Estimates for ideal, clean interfaces

According to ML-estimated r2SCAN+rVV10, NbTe2(20-1) [C2/m] grown on BiOF(001) [P4/nmm] (remark: this method failed a lab check: work of separation) has a work of interfacial separation of 0.31 J/m².

At the ML-estimated r2SCAN+rVV10 level, Ru(0001) on Ca-terminated CaSnO3(010) (remark: this method failed a lab check: a work of adhesion's change between two substrates) shows a work of separation (WoS) of 1.16 J/m².